Estimated by a model fitted to DFT

ML-r²SCAN+rVV10 gives I4/mmm Pt2Si(112) on P6/mmm LaCu2(10-10) a W_sep of 3.11 J m-2.
ML-r²SCAN+rVV10 predicts that the Mg(0001)/V-terminated V2AlC(0001) interface (remark: this method has passed no lab check, and failed one on pairs that react) has a W_sep of 2.74 J m-2.
ML-r²SCAN+rVV10 gives Cd(0001) grown on Ru7B3(0001) a W_sep of 2.93 J m-2.
ML-r²SCAN+rVV10 gives Fm-3m Ag(110) on R-3m PtCoO2(0001) a W_sep of 3.39 J m-2.
ML-r²SCAN+rVV10 gives Cu3Al(001) grown on Li3P(10-10) (remark: this method failed a lab check: work of separation) a W_sep of 1.33 J m-2.
ML-r²SCAN+rVV10 predicts that Pnma YCuS2(100) on F-43m ScAuSn(100) has a W_sep of 0.95 J m-2.
ML-r²SCAN+rVV10 predicts that ZrRu(110) grown on NbPd3(101) has a W_sep of 4.74 J m-2.
ML-r²SCAN+rVV10 predicts that Pd3S(001) grown on RuO2(110) has a W_sep of 1.49 J m-2.
ML-r²SCAN+rVV10 gives GdSb(100) grown on Hf2S(10-10) a W_sep of 2.05 J m-2.
ML-r²SCAN+rVV10 gives Pnma SrHfO3(001) on Pa-3 PtAs2(110) a W_sep of 1.29 J m-2.
ML-r²SCAN+rVV10 predicts that NiS(10-11) grown on SiO2(101) (P41212) (remark: this method failed a lab check: work of separation) has a W_sep of 1.79 J m-2.
ML-r²SCAN+rVV10 predicts that P63/mmc Ti2GaN(0001) on Pnma PtSi(100) has a W_sep of 4.45 J m-2.
ML-r²SCAN+rVV10 predicts that Tb(0001) grown on ScB2(0001) has a W_sep of 4.27 J m-2.
ML-r²SCAN+rVV10 predicts that Os(10-11) grown on ThN(111) has a W_sep of 4.64 J m-2.
ML-r²SCAN+rVV10 gives TiSb2(110) grown on BaNb7O9(001) a W_sep of 0.93 J m-2.
ML-r²SCAN+rVV10 predicts that RuAl(110) on NiSi2(110) (fluorite structure) (remark: this method has passed no lab check, and failed one on pairs that react) has a W_sep of 4.12 J m-2.
ML-r²SCAN+rVV10 gives LaMg2(100) grown on InP(110) (remark: this method failed a lab check: work of separation) a W_sep of 2.38 J m-2.
ML-r²SCAN+rVV10 gives SrMg(110) grown on InSb(110) (remark: this method failed a lab check: work of separation) a W_sep of 1.31 J m-2.
ML-r²SCAN+rVV10 predicts that TaB2(0001) grown on CuS(0001) has a W_sep of 4.26 J m-2.
ML-r²SCAN+rVV10 gives Nb(111) grown on Fe3Si(111) a W_sep of 4.67 J m-2.
ML-r²SCAN+rVV10 predicts that NdS(100) grown on LaAsTe(001) (remark: this method failed a lab check: work of separation) has a W_sep of 1.11 J m-2.
ML-r²SCAN+rVV10 predicts that In(001) grown on cubic ZnS(100) (remark: this method failed a lab check: work of separation) has a W_sep of 0.97 J m-2.
ML-r²SCAN+rVV10 gives the Al(001)/B-terminated MoB2(0001) interface (remark: this method has passed no lab check, and failed one on pairs that react) a W_sep of 2.69 J m-2.
ML-r²SCAN+rVV10 gives ZrMo2(111) grown on Ti5Al2C3(0001) a W_sep of 5.29 J m-2.